Estimates, from a fitted model

Columns: ML-estimated bandgap [electron volts]; ML-estimated Debye temperature θ_D [K]
GaSbTe0.15: 0.69 258
La3NaGeS7: 2.86 286
Cs2NdTe4Cu3: 1.30 172
Bi1.35Sb0.65DyO4Cl [P4/mmm, no. 123]: 2.25 292
Lu0.35Dy0.65VO4: 3.63 410
Be0.91Cd0.09Te: 2.79 300
CsLi0.25Ce2Cu0.75Se4: 1.75 186
CuH8Cl2N2F2: 3.29 318
ZnS0.47O0.53: 2.96 369
BaCu2Ge0.13Sn0.87Se4: 1.61 218
In0.06Ga0.94P: 2.24 429
Al2WO6: 3.97 734
Sr4.8Ba1.2Cu3N5: 1.14 279
Hg0.2Ga0.96Sb0.8Te0.04: 0.50 222
Zn3NaSi2S6: 3.12 294
RbSmTe1.9S0.1: 2.12 173